Machine-learning estimates, not calculations

At the surrogate r²SCAN+rVV10 level, the interface between La(001) and Hf-terminated SrHfO3(010) (remark: this method failed a lab check: a work of adhesion's change between two substrates) shows an ideal work of separation (W_sep) of 1.57 J/m2. According to surrogate r²SCAN+rVV10, P63/mmc NiSb(0001) on I41/amd ZrSiO4(100) (remark: this method failed a lab check: work of separation) has a separation work of 1.23 J/m2. At the surrogate r²SCAN+rVV10 level, Ce(111) on MoB2(01−12) (rhombohedral MoB2 structure) (remark: this method has passed no lab check, and failed one on pairs that react) shows an ideal work of separation (W_sep) of 3.66 J/m2. At the surrogate r²SCAN+rVV10 level, ThNi2(10-10) covered by Sn(100) shows a separation work of 2.75 J/m2. At the surrogate r²SCAN+rVV10 level, orthorhombic CaSnO3(001) covered by hexagonal La(0001) (remark: this method failed a lab check: work of separation) shows a separation work of 3.63 J/m2. According to surrogate r²SCAN+rVV10, CeO2(111) covered by SnSe2(0001) has a separation work of 0.5 J/m2. At the surrogate r²SCAN+rVV10 level, BiNbO4(010) covered by MoN(11-20) (remark: this method failed a lab check: work of separation) shows a separation work of 1.86 J/m2. According to surrogate r²SCAN+rVV10, CaZn2As2(0001) covered by InAs(111)A has a separation work of 0.7 J/m2. According to surrogate r²SCAN+rVV10, YbHg(100) covered by Ta2B(211) has a separation work of 2.64 J/m2. At the surrogate r²SCAN+rVV10 level, Pnma Ir3Si4(100) on Fm-3m Co2MnGa(100) shows a separation work of 4.44 J/m2. At the surrogate r²SCAN+rVV10 level, Ir(110) covered by PdTe2(0001) shows a separation work of 2.69 J/m2. At the surrogate r²SCAN+rVV10 level, PbTe(100) covered by Rb2S(110) shows a separation work of 0.58 J/m2.